A fitted model's guesses for possibly hypothetical materials (not calculations):

ML-r2SCANh predicts that RuSn7Zn8Cu16S32 [P-4] has an energy of formation of -0.59 eV/atom.
ML-HSE06 + SOC predicts that Zn0.1875Cd0.8125Se/Al0.5Ga0.5As0.375Sb0.625 on In0.375Al0.625As(001) (remark: this method failed a lab check) has an electron barrier from the first layer into the second of 1.07 eV.
ML-DFT (r2SCAN) gives Pt2Cr3Li3Rb11O20 [P-3m1] an electronic permittivity by r2SCAN of 3.24.
ML-HSE06 + SOC predicts that the GaP/Ga0.25In0.75P heterojunction on a (001) GaAs0.3125P0.6875 substrate (remark: this method failed a lab check) has an electron barrier from the first layer into the second of -0.20 eV.